Machine-learning estimates, not calculations

crystal, functional, remark, separation work [J/m²]
P4/mmm BaNb4O6(001) with a Pnnm Pd2B(010) overlayer, ML-predicted r²SCAN+rVV10, -, 1.34
P63/mmc Zr(0001) on P63/mmc TiSe(10-10), ML-predicted r²SCAN+rVV10, -, 2.46
I-42d AgInSe2(103) with a Fm-3m Cu(110) overlayer, ML-predicted r²SCAN+rVV10, this method failed a lab check: work of separation, 1.69
P4_2/nmc HfO2(001) with a Pm-3m LuPd(111) overlayer, ML-predicted r²SCAN+rVV10, this method failed a lab check: work of separation, 1.68